Ni2 Rh1 Sr2 (#8) by ML-r2SCAN+rVV10 -> hydrostatic bulk modulus 52 GPa
Al2 Hf2 Ir2 Mg1 Mn1 (#115) by ML-r²SCAN -> permittivity at 633 nm (ε2) 18